a-Ta0.5Sc0.5O1.45N0.36/GaN interface; ML-r2SCAN with hybrid band edges (remark: a learned potential made the glass; this method failed a lab check); conduction-band offset ΔEc (barrier for electrons): 1.05 eV
a-Sc0.9Ta0.1O1.6/MoS2 monolayer interface; ML-r2SCAN with hybrid band edges (remark: a learned potential made the glass; this method failed a lab check); conduction-band offset ΔEc (barrier for electrons): 2.60 eV
amorphous Mg0.7Hf0.3O1.3 on 4H-SiC; ML-r2SCAN with hybrid band edges (remark: a learned potential made the glass; this method failed a lab check); conduction-band offset ΔEc (barrier for electrons): 0.35 eV
amorphous Ge0.5Nb0.5O1.37N0.59 on GaN; ML-r2SCAN with hybrid band edges (remark: a learned potential made the glass; this method failed a lab check); conduction-band offset ΔEc (barrier for electrons): 0.58 eV
a-Zr0.7Hf0.3O2/4H-SiC interface; ML-r2SCAN with hybrid band edges (remark: a learned potential made the glass; this method failed a lab check); conduction-band offset ΔEc (barrier for electrons): 0.45 eV
a-Ge0.9B0.1O1.42N0.35/GaN interface; ML-r2SCAN with hybrid band edges (remark: a learned potential made the glass; this method failed a lab check); conduction-band offset ΔEc (barrier for electrons): 0.96 eV
amorphous Ca0.8Sc0.2O1.1 on monolayer MoS2; ML-r2SCAN with hybrid band edges (remark: a learned potential made the glass; this method failed a lab check); conduction-band offset ΔEc (barrier for electrons): 3.24 eV
a-B0.8Ba0.2O1.02N0.25/GaN interface; ML-r2SCAN with hybrid band edges (remark: a learned potential made the glass; this method failed a lab check); conduction-band offset ΔEc (barrier for electrons): 3.17 eV
a-Ge0.7Hf0.3O2/MoS2 monolayer interface; ML-r2SCAN with hybrid band edges (remark: a learned potential made the glass; this method failed a lab check); conduction-band offset ΔEc (barrier for electrons): 1.13 eV
a-Ge0.9In0.1O1.95/3C-SiC interface; ML-r2SCAN with hybrid band edges (remark: a learned potential made the glass; this method failed a lab check); conduction-band offset ΔEc (barrier for electrons): 0.34 eV
a-Ti0.7Ga0.3O1.85/Si interface; ML-r2SCAN with hybrid band edges (remark: a learned potential made the glass; this method failed a lab check); conduction-band offset ΔEc (barrier for electrons): 0.26 eV
a-DyO1.29N0.14/4H-SiC interface; ML-r2SCAN with hybrid band edges (remark: a learned potential made the glass; this method failed a lab check; 4f levels left out); conduction-band offset ΔEc (barrier for electrons): -0.18 eV
a-Be2Al2O5/4H-SiC interface; ML-r2SCAN with hybrid band edges (remark: a learned potential made the glass; this method failed a lab check); conduction-band offset ΔEc (barrier for electrons): 1.45 eV
a-La0.5Ti0.5O1.07P0.46/GaN interface; ML-r2SCAN with hybrid band edges (remark: a learned potential made the glass; this method failed a lab check); conduction-band offset ΔEc (barrier for electrons): 0.96 eV
a-Si0.9Mg0.1O1.9/GaSb interface; ML-r2SCAN with hybrid band edges (remark: a learned potential made the glass; this method failed a lab check); conduction-band offset ΔEc (barrier for electrons): 3.70 eV
a-Al0.6Ta0.4O1.9/InGaP2 interface; ML-r2SCAN with hybrid band edges (remark: a learned potential made the glass; this method failed a lab check); conduction-band offset ΔEc (barrier for electrons): 1.84 eV
amorphous Nb0.5Y0.5O1.71N0.19 on 3C-SiC; ML-r2SCAN with hybrid band edges (remark: a learned potential made the glass; this method failed a lab check); conduction-band offset ΔEc (barrier for electrons): 1.20 eV
a-Al0.7Ca0.3O1.35/GaN interface; ML-r2SCAN with hybrid band edges (remark: a learned potential made the glass; this method failed a lab check); conduction-band offset ΔEc (barrier for electrons): 2.23 eV
a-Al0.8Hf0.2O0.97N0.42/InP interface; ML-r2SCAN with hybrid band edges (remark: a learned potential made the glass; this method failed a lab check); conduction-band offset ΔEc (barrier for electrons): 2.45 eV
amorphous Ti0.7Si0.3O1.22N0.52 on GaN; ML-r2SCAN with hybrid band edges (remark: a learned potential made the glass; this method failed a lab check); conduction-band offset ΔEc (barrier for electrons): 0.69 eV
a-Fe0.7Ta0.3O1.8/GaN interface; ML-r2SCAN with hybrid band edges (remark: a learned potential made the glass; this method failed a lab check); conduction-band offset ΔEc (barrier for electrons): 1.20 eV
a-Ti0.6Tb0.4O1.8/4H-SiC interface; ML-r2SCAN with hybrid band edges (remark: a learned potential made the glass; this method failed a lab check; 4f levels left out); conduction-band offset ΔEc (barrier for electrons): -0.27 eV
a-La0.6Nb0.4O1.9/4H-SiC interface; ML-r2SCAN with hybrid band edges (remark: a learned potential made the glass; this method failed a lab check); conduction-band offset ΔEc (barrier for electrons): 0.01 eV
a-Fe0.6Al0.4O1.7/4H-SiC interface; ML-r2SCAN with hybrid band edges (remark: a learned potential made the glass; this method failed a lab check); conduction-band offset ΔEc (barrier for electrons): 0.14 eV
a-Fe0.7Ti0.3ON0.43/GaN interface; ML-r2SCAN with hybrid band edges (remark: a learned potential made the glass; this method failed a lab check); conduction-band offset ΔEc (barrier for electrons): 0.54 eV
a-CaHfO3/GaSb interface; ML-r2SCAN with hybrid band edges (remark: a learned potential made the glass; this method failed a lab check); conduction-band offset ΔEc (barrier for electrons): 2.34 eV
a-Si0.7P0.3O2.15/GaAs interface; ML-r2SCAN with hybrid band edges (remark: a learned potential made the glass; this method failed a lab check); conduction-band offset ΔEc (barrier for electrons): 3.84 eV
a-Ta0.8Cu0.2O2.2/SiGe3 interface; ML-r2SCAN with hybrid band edges (remark: a learned potential made the glass; this method failed a lab check); conduction-band offset ΔEc (barrier for electrons): 1.24 eV
a-B2O3/GaP interface; ML-r2SCAN with hybrid band edges (remark: a learned potential made the glass; this method failed a lab check); conduction-band offset ΔEc (barrier for electrons): 3.85 eV
amorphous La0.6Hf0.4O1.46Sb0.16 on 4H-SiC; ML-r2SCAN with hybrid band edges (remark: a learned potential made the glass; this method failed a lab check); conduction-band offset ΔEc (barrier for electrons): 0.27 eV
amorphous B2O3 on InP; ML-r2SCAN with hybrid band edges (remark: a learned potential made the glass; this method failed a lab check); conduction-band offset ΔEc (barrier for electrons): 5.00 eV
a-La0.8Hf0.2O1.6/4H-SiC interface; ML-r2SCAN with hybrid band edges (remark: a learned potential made the glass; this method failed a lab check); conduction-band offset ΔEc (barrier for electrons): 0.29 eV